Formula & Space group & Case & Theory & Remark & (0/1-) level relative to the valence band maximum [eV] \\
\hline
triclinic LaPd$_2$VO$_6$ & #2 & vanadium-on-Pd antisite defect & ML-DD-RSH-CAM & further charges may be stable & 2.46 \\